Estimates for ideal, clean interfaces

{"compound": "MnTe(0001)/MgI2(0001)", "method": "ML-estimated r2SCAN+rVV10", "separation work [J m⁻²]": 0.19}
{"compound": "FeSi(110)/BaS(100)", "method": "ML-estimated r2SCAN+rVV10", "separation work [J m⁻²]": 0.85}
{"compound": "rhombohedral CuAlO2(01-12)/NaO(10-10)", "method": "ML-estimated r2SCAN+rVV10", "separation work [J m⁻²]": 1.55}
{"compound": "Mo3Al2C(100)/Li(100)", "method": "ML-estimated r2SCAN+rVV10", "separation work [J m⁻²]": 2.5}
{"compound": "FeRh(110)/TiAlN2(001) [rock salt (100)]", "method": "ML-estimated r2SCAN+rVV10", "separation work [J m⁻²]": 2.93}
{"compound": "P42/mnm RuO2(100) on P213 FeSi(110)", "method": "ML-estimated r2SCAN+rVV10", "remark": "this method failed a lab check: work of separation", "separation work [J m⁻²]": 3.93}
{"compound": "ScAs(100)/Ti5Al2C3(0001)", "method": "ML-estimated r2SCAN+rVV10", "separation work [J m⁻²]": 3.16}
{"compound": "Y3Ge5(001)/NaBr(100)", "method": "ML-estimated r2SCAN+rVV10", "remark": "this method failed a lab check: work of separation", "separation work [J m⁻²]": 0.38}